Rough figures, taken from calculations and perturbed at random

Task: estimate the approximate HSE06 hybrid DFT result for hafnium replacing aluminum neighboring interstitial nitrogen (Hf_Al–N_i) in wurtzite aluminum nitride in P6_3mc, hexagonal.
Answer: binding energy of the complex (neutral pair from neutral constituents, positive means attraction) 3.9 eV

Task: estimate the approximate HSE06 hybrid DFT result for chlorine replacing carbon neighboring oxygen in an interstitial position (Cl_C–O_i) in 4H-silicon carbide in P6_3mc, hexagonal.
Answer: binding energy of the complex (Cl_C (q = +3) + O_i (q = 0) → (Cl_C–O_i) (q = +3), positive means attraction) 0.07 eV

Q: What does approximate HSE06 hybrid DFT give for interstitial H next to interstitial H in ZrSiO4 in I41/amd?
A: The binding energy of the complex (H_i (q = +1) + H_i (q = +1) → (H_i–H_i) (q = +2), positive means attraction) is -0.14 eV.

Q: What does approximate HSE06 hybrid DFT give for Al on Zr's site next to La on Hf's site in HfZrO4 in Pc (an ordered alloy) (remark: the host may rearrange around Al_Zr–La_Hf(+2); the host may rearrange around Al_Zr(+1); the host may rearrange around La_Hf(+2))?
A: The binding energy of the complex (Fermi level at the host's own trapped hole's level, positive means attraction) is 0.92 eV.

Q: What does approximate HSE06 hybrid DFT give for bismuth on a lattice site neighboring fluorine in an interstitial position (Bi_Ge–F_i) in diamond-cubic germanium in Fd-3m, cubic?
A: The binding energy of the complex (neutral pair from neutral constituents, positive means attraction) is 1.13 eV.

Q: What does approximate HSE06 hybrid DFT give for phosphorus replacing germanium neighboring oxygen in an interstitial position (P_Ge–O_i) in zinc-blende SiGe (atomically ordered alloy)?
A: The binding energy of the complex (P_Ge (q = +1) + O_i (q = 0) + 2 e⁻ → (P_Ge–O_i) (q = -1), positive means attraction) is 0.24 eV.

Task: estimate the approximate HSE06 hybrid DFT result for nitrogen replacing oxygen neighboring an oxygen vacancy (N_O–V_O) in ferroelectric orthorhombic hafnium oxide (remark: N_O–v_O(+5) may not be converged; a level of N_O–v_O may be missing).
Answer: binding energy of the complex (N_O (q = +3) + V_O (q = +2) → (N_O–V_O) (q = +5), positive means attraction) -0.6 eV

Q: What does approximate HSE06 hybrid DFT give for carbon replacing aluminum neighboring zirconium replacing aluminum (C_Al–Zr_Al) in alpha-alumina (remark: C_Al–Zr_Al(-4) has rearranged away from the named sites; the host may rearrange around C_Al–Zr_Al(-4); the host may rearrange around C_Al(-3))?
A: The binding energy of the complex (C_Al (q = -3) + Zr_Al (q = -1) → (C_Al–Zr_Al) (q = -4), positive means attraction) is 4.28 eV.